Machine-learning estimates for possibly hypothetical materials

ML-DFT-r2SCAN gives melt-quenched amorphous SrSiAlOx (Sr:Si:Al = 47:29:24) (remark: a learned potential made the glass) a formation energy E_f of -3.19 eV/atom. ML-DFT-r2SCAN gives melt-quenched amorphous LaSiOx (La:Si = 53:47) (remark: a learned potential made the glass) a formation energy E_f of -3.39 eV/atom. ML-DFT-r2SCAN gives amorphous Al60Si24Sc16 oxide (remark: a learned potential made the glass) a formation energy E_f of -3.16 eV/atom. ML-DFT-r2SCAN gives melt-quenched amorphous SiLaTaOx (Si:La:Ta = 61:21:18) (remark: a learned potential made the glass) a formation energy E_f of -3.09 eV/atom. ML-r²SCAN+D3 gives amorphous Si16Te30Se54 (remark: a learned potential made the glass) a formation energy E_f of -0.15 eV/atom. ML-r²SCAN+D3 predicts that melt-quenched amorphous Si–As–Te–Se (5 at.% Si, 57 at.% As, 12 at.% Te and 26 at.% Se) (remark: a learned potential made the glass) has a formation energy E_f of 0.03 eV/atom. ML-r²SCAN+D3 gives amorphous Ga31Ge7Si10Te52 (remark: a learned potential made the glass) a formation energy E_f of -0.19 eV/atom. ML-r²SCAN+D3 predicts that amorphous As50Sb7Se43 (remark: a learned potential made the glass) has a formation energy E_f of 0.01 eV/atom. ML-r²SCAN+D3 predicts that amorphous As18Sb17S65 (remark: a learned potential made the glass) has a formation energy E_f of -0.10 eV/atom. ML-DFT-r2SCAN predicts that amorphous Sb72Al24Ti4 oxynitride with 14% N (remark: a learned potential made the glass) has a formation energy E_f of -1.85 eV/atom. ML-DFT-r2SCAN gives melt-quenched amorphous TaAlSiTiOx (Ta:Al:Si:Ti = 46:40:10:4) (remark: a learned potential made the glass) a formation energy E_f of -3.01 eV/atom. ML-DFT-r2SCAN gives melt-quenched amorphous Si-Al-O-N (cation ratio Si:Al = 91:9, N/(N+O) = 0.24) (remark: a learned potential made the glass) a formation energy E_f of -2.39 eV/atom.